# ML estimates for possibly hypothetical materials (not calculations)

With an ML model of the study of adsorption in HSE06 (starting from r²SCAN's structures), we obtain for the (010) facet of orthorhombic ScInSn (Cmcm, No. 63) a ΔE_H* (HSE06) of 0.05 eV. Calculations on the (001) facet of monoclinic Cr3Os2Si (P2/m, No. 10) with ML-r²SCAN yield an adsorption energy of CO calculated with the r²SCAN functional of -2.05 eV.